All values below are estimates from a machine-learned model of what the named method would give, not calculations or measurements. Some random noise has been added.

Within estimated DFT-r2SCAN, the work of separation (relaxed separated slabs minus the joined interface, per unit area, with the impurity on its preferred side) for the Al3Sc (111)/rhombohedral oxyfluoride-structured YOF (0001) interface after the addition of an amount of Cl equivalent to 1/3 ML (remark: not checked against measurements) comes to 0.1 J/m2.
In this work, the total complex binding energy (summed formation energies of the neutral constituents minus that of the neutral cluster) for a cluster of two As and one P substituted next to a vacancy in diamond cubic Si (Fd-3m) at the estimated DFT-HSE06 level is 5.09 eV.
With the estimated DFT-r2SCAN functional, the segregation energy (best interface site versus semiconductor bulk, negative values favour pile-up) for C occupying one Si site at the junction of RuO2 (rutile type) and SiGe (110) (remark: an idealized interface) works out to about -1.2 eV.
[estimated DFT-HSE06] The association energy for neutral pair from neutral constituents (positive means attraction) for the complex formed by a Fe interstitial defect and a substitutional Ag atom in diamond-cubic Ge (#227) is 1.0 eV.
Based on estimated DFT-HSE06, the complex binding energy (isolated defects minus complex) for neutral defects for H on Si's site next to W on Si's site in diamond cubic Si (Fd-3m) is estimated at 2.3 eV.
The value we adopt for the estimated DFT-HSE06 stepwise interstitial binding energy of an extra W atom between lattice sites bound to the vacancy-centred Sb2V cluster in diamond-cubic Ge (remark: all defects neutral) is 2.05 eV.
We consider the Cr-W pair (Cr_i–W_Ge) in diamond-cubic Ge (Fd-3m, #227), for which the estimated DFT-HSE06 E_bind (energy released on pairing) for neutral defects is about 3.0 eV.
The interfacial work of separation (both surfaces relaxed, impurity retained by the one that binds it more strongly) for the AgMg (110)/ilmenite-structured ZnTiO3 (0001) interface after the addition of H at an areal density of 7.9 nm^-2 (remark: this method failed a lab check: a work of adhesion's change between two substrates), according to estimated r²SCAN+rVV10, is 1.4 J/m2.
We report the estimated DFT-r2SCAN interface segregation energy (referenced to the dopant inside the semiconductor, negative if the best interface site attracts it) for interstitial Zn placed at the CoSi-on-Si (111) interface (remark: an idealized interface) as about -2.0 eV.
With the estimated DFT-HSE06 functional, the Eb for neutral pair from neutral constituents (> 0 is attractive) for the Bi(O)-Sb(O) complex in monoclinic ZrO2 works out to 1.2 eV.
The binding energy (> 0 is attractive) for neutral pair from neutral constituents obtained with estimated DFT-HSE06 for interstitial Co next to interstitial H in CuAu-I ordered InGaAs2 (P-4m2, an ordered alloy) is 1.8 eV.
Estimated DFT-HSE06 | a nearest-neighbor Se_Si–Zn_Ge pair in zinc-blende Si0.5Ge0.5 (an ordered alloy) | binding energy (isolated defects minus complex) for neutral pair from neutral constituents | about 2.2 eV
The estimated DFT-HSE06 result for the Eb (energy released on pairing) for neutral pair from neutral constituents of a substitutional Al dopant adjacent to an Au interstitial defect in diamond-cubic Ge is 1.0 eV.
Method: estimated DFT-r2SCAN; property: interfacial segregation energy (energy at the preferred interface site, taking the semiconductor interior as zero); structure: substitutional Ga at an interface site in the a-Sc0.9Al0.1O1.5/Si (001) stack (remark: an idealized interface; a learned potential made the glass); value: 0.4 eV.
Using estimated DFT-HSE06, we find that the cumulative binding energy for the BC3V cluster in elemental silicon-I (remark: all defects neutral) is about 1.9 eV.
In the case of a dopant-vacancy complex of composition N4V in diamond cubic elemental silicon (Fd-3m, cubic), the total association energy (energy released when the vacancy and all dopants come together, all species neutral) from estimated DFT-HSE06 is 10.5 eV.
